All results below come from a machine-learned surrogate that estimates what the named method would give; none is a calculation or measurement. Some random noise has been added.

ML-estimated HSE06 | a pair of adjacent defects in ZnSe comprising one Al atom in place of a host Zn atom and the As_Se substitutional defect (remark: all defects neutral) | defect-pair binding energy | about 3.16 eV
If ML-estimated HSE06 is used for a complex of Ba on the In sublattice and N at a site normally held by O at nearest-neighbour separation in bixbyite In2O3, the resulting binding energy (drop in energy from two distant neutral defects to one neutral pair) is 0.1 eV.
Modelling the nearest-neighbour pair of C substituting for Se and an extra Ta atom on the monolayer in monolayer MoSe2 with ML-estimated HSE06, one finds that the binding energy (separated minus paired, all defects neutral) is about 1.3 eV.
The pairwise binding energy obtained with ML-estimated HSE06 for the O interstitial next to the H_P substitutional defect in zinc-blende InP (remark: all defects neutral) is 1.87 eV.
ML-estimated HSE06 | the nearest-neighbour configuration of one Pd atom adsorbed on the sheet and one Zr atom adsorbed on the sheet in monolayer MoSe2 | neutral-pair binding energy | 1.3 eV
Question: For the first-neighbour pair formed by Sb substituting for Hf and Pt at a site normally held by Hf in HfZrO4 (Pc), what is the defect binding energy (pair and separate parts all uncharged, positive means bound) in ML-estimated HSE06? Answer: 4.3 eV.
Based on ML-estimated HSE06, the binding energy (neutral pair relative to its separate neutral parts, positive if bound) for the B-on-Ti substitution and the O vacancy side by side in TiO2 (I41/amd) is estimated at 3.3 eV.
The binding energy (energy released when two neutral defects form a neutral pair) for a pair of adjacent defects in GaN (P63mc) comprising substitutional Bi on the N site and a single Mn interstitial, according to ML-estimated HSE06, is 1.0 eV.
